Estimated by a model fitted to DFT

* wurtzite AlN [P63mc], Zn on Al's site next to Zn on Al's site: estimated HSE (remark: shallow levels aren't counted) (0/−1) level's depth below the conduction band minimum 4.79 eV
* monoclinic HfO2 [P21/c], vacancy-nickel pair (V(Hf)–Ni(i)): ML-predicted HSE (remark: shallow levels aren't counted) (−2/−3) level's depth below the conduction band minimum 2.21 eV